{"compound": "Na3Tl2I5", "space_group": "R-3m", "method": "ML-r²SCAN shifted to the HSE06 gap with spin–orbit coupling", "ordinary index no at 589 nm (E ⊥ c)": 2.20}
{"compound": "GeSb4O12", "space_group": "I4/mmm", "method": "ML-r²SCAN shifted to the HSE06 gap", "ordinary index no at 589 nm (E ⊥ c)": 2.00}
{"compound": "KRbTl2F8", "space_group": "I-4", "method": "ML-r²SCAN+rVV10 shifted to the HSE06 gap", "ordinary index no at 589 nm (E ⊥ c)": 1.59}
{"compound": "Cs2KGa9", "space_group": "I-4m2", "method": "ML-r²SCAN shifted to the HSE06 gap", "ordinary index no at 589 nm (E ⊥ c)": 4.48}
{"compound": "Fr3MgCd3Br2Cl9", "space_group": "P-3m1", "method": "ML-r²SCAN+rVV10 shifted to the HSE06 gap", "ordinary index no at 589 nm (E ⊥ c)": 1.83}
{"compound": "GdGa(AsO4)2", "space_group": "I-4m2", "method": "ML-r²SCAN shifted to the HSE06 gap", "ordinary index no at 589 nm (E ⊥ c)": 1.83}
{"compound": "PdIn2S4", "space_group": "I-4", "method": "ML-r²SCAN shifted to the HSE06 gap", "ordinary index no at 589 nm (E ⊥ c)": 2.96}
{"compound": "AsSnF6", "space_group": "R-3", "method": "ML-r²SCAN+U shifted to the HSE06 gap", "ordinary index no at 589 nm (E ⊥ c)": 1.71}
{"compound": "CsMg2Zn2As3", "space_group": "P4mm", "method": "ML-r²SCAN+rVV10 shifted to the HSE06 gap", "ordinary index no at 589 nm (E ⊥ c)": 3.34}
{"compound": "Mg3In2S6", "space_group": "R3", "method": "ML-r²SCAN shifted to the HSE06 gap", "ordinary index no at 589 nm (E ⊥ c)": 2.23}
{"compound": "ReNI4", "space_group": "I4", "method": "ML-r²SCAN+rVV10 shifted to the HSE06 gap", "ordinary index no at 589 nm (E ⊥ c)": 3.16}
{"compound": "Na2CdF4", "space_group": "I4_1/amd", "method": "ML-r²SCAN shifted to the HSE06 gap", "ordinary index no at 589 nm (E ⊥ c)": 1.43}